orthorhombic HfO3Sr(120) surface (Pnma), from the bulk band edges by ML-DFT-HSE06 -> E_vac − E_VBM 6.84 eV
BiLa3PSb3Se12(001) surface (Pnma), from the bulk band edges by ML-DFT-HSE06 -> E_vac − E_VBM 5.79 eV
Fr3CuF6 (P-1), (101) surface, from the bulk band edges by ML-DFT-r2SCAN -> E_vac − E_VBM 5.99 eV
BeCd3Se4(110) surface (I-42m), from the bulk band edges by ML-DFT-HSE06 -> E_vac − E_VBM 6.30 eV
CaO3V(1-10) surface (P-1), from the bulk band edges by ML-r²SCAN+U -> E_vac − E_VBM 4.56 eV
C4H14F2N2O10As2U2(010) surface (P-1), from the bulk band edges by ML-DFT-HSE06 -> E_vac − E_VBM 8.10 eV
Sm4Cd2PdPtO12 (P-1), (011) surface, from the bulk band edges by ML-DFT-r2SCAN (remark: 4f levels left out) -> E_vac − E_VBM 4.93 eV
ReH7C2O5(011) surface (P-1), from the bulk band edges by ML-DFT-r2SCAN -> E_vac − E_VBM 6.79 eV
O4PoTi(011) surface (P2/c), from the bulk band edges by ML-DFT-r2SCAN -> E_vac − E_VBM 5.95 eV
Ruddlesden–Popper NaNdO4Ti(100) surface (P4/nmm), from the bulk band edges by ML-DFT-r2SCAN (remark: 4f levels left out) -> E_vac − E_VBM 5.11 eV
Ni3O4Zn(100) surface (P-43m), from the bulk band edges by ML-DFT-HSE06 -> E_vac − E_VBM 5.75 eV
Ge7HfO16(010) surface (Fmmm), from the bulk band edges by ML-DFT-r2SCAN -> E_vac − E_VBM 8.33 eV
NbSe3(01-1) surface (P-1), from the bulk band edges by ML-DFT-HSE06 -> E_vac − E_VBM 5.11 eV
In2SnO5 (Pbcn), (111) surface, from the bulk band edges by ML-DFT-HSE06 -> E_vac − E_VBM 7.87 eV
La2P3S6ScSe6(100) surface (Pnma), from the bulk band edges by ML-r²SCAN+rVV10 -> E_vac − E_VBM 6.01 eV
Br9Cs3Y2(01-12) surface (R-3c), from the bulk band edges by ML-DFT-HSE06 -> E_vac − E_VBM 7.43 eV
ordered Mg0.75Zn0.25S(100) surface (P-43m), from the bulk band edges by ML-DFT-HSE06 -> E_vac − E_VBM 6.77 eV
CsReO4 (I41/amd), (213) surface, from the bulk band edges by ML-DFT-HSE06 -> E_vac − E_VBM 8.64 eV
MgCO4·H2O (C2/c), (11-1) surface, from the bulk band edges by ML-DFT-r2SCAN -> E_vac − E_VBM 7.51 eV
ClNbO5Sb2(001) surface (P-1), from the bulk band edges by ML-DFT-r2SCAN -> E_vac − E_VBM 7.10 eV
LiCu3ZrSe4 (I422), (310) surface, from the bulk band edges by ML-DFT-HSE06 -> E_vac − E_VBM 5.61 eV
C13H10Cl2N2O (C2/c), (111) surface, from the bulk band edges by ML-DFT-r2SCAN -> E_vac − E_VBM 5.75 eV
AlP(110) surface (F-43m), from the bulk band edges by ML-DFT-HSE06 -> E_vac − E_VBM 6.19 eV
CdO6Sr5(111) surface (C2/m), from the bulk band edges by ML-DFT-r2SCAN -> E_vac − E_VBM 3.83 eV